ML-r2SCAN+U gives MnO4Pb2 (No. 139) (remark: without LO-TO splitting) a highest zone-center phonon of 575 cm⁻¹.
ML-r2SCAN+rVV10 with HSE06 band edges gives Mo(110) on SnO2(100) (rutile structure) an electron barrier of -0.50 eV.
an ML model of a dielectric-dependent hybrid + SOC gives the SrZrO3/K0.5Na0.5Ta0.5Nb0.5O3 interface on YLuO3(001) (remark: this method failed a lab check) an electron barrier from the first layer into the second of -2.15 eV.
ML-r2SCAN with HSE06 band edges gives the interface between ZrPt3 and AlSb(110) (remark: this method failed a lab check) an electron barrier of 0.97 eV.
ML-r2SCAN with HSE06 band edges predicts that the interface between ErPt2 and Si(110) (remark: this method failed a lab check; 4f levels left out) has an electron barrier of 0.60 eV.
ML-r2SCAN+rVV10 gives hexagonal TaB2(10-11) on rhombohedral GaGeTe(0001) (remark: this method failed a lab check) a work of separation of 0.49 J/m².
ML-r²SCAN predicts that strontium dissolved at low concentration in fcc Ga has a heat of solution from its element of 0.17 eV.
ML-r²SCAN predicts that the interface between YCu2 and BAs(001) has an interface energy of -0.47 J/m².
ML-r²SCAN gives ZrMo2N (P-6m2) an estimated band gap of 0.00 eV.
an ML model of the study of adsorption in HSE06 (starting from r2SCAN+rVV10's structures) predicts that the (010) facet of PSnTm2 (No. 63) has an adsorption energy of CO by HSE06 of -1.07 eV.
ML-r²SCAN predicts that the Ni host with Si solute at T = 750 K has a free energy of segregation to grain boundaries of -0.39 eV.
ML-r2SCAN with HSE06 band edges gives a P substitutional on Sb in Hf3Ni3Sb4 (No. 220) (at the chemical potential limit most favorable to the defect) (remark: further charges may be stable) a formation energy with Fermi level in mid gap of 0.67 eV.